{"formula": "Ca2Ni3RuP4", "sg": "P-4m2, No. 115", "xc": "ML-r²SCAN", "θD [K]": 459}
{"formula": "NbPd2Pt5", "sg": "I4/mmm", "xc": "ML-r²SCAN", "θD [K]": 279}
{"formula": "Y16In12RuRh3", "sg": "P4/mmm", "xc": "ML-r²SCAN", "θD [K]": 245}
{"formula": "Si6O13", "sg": "C2/m, No. 12", "xc": "ML-r2SCAN+U", "θD [K]": 528}